Output of a DFT surrogate for real and hypothetical materials.

Task: estimate the ML-r2SCAN+U result for TiO(NO3)2 [P21/m] (at 300 K).
Answer: heat-capacity-weighted phonon–phonon linewidth in per cent of frequency 6.23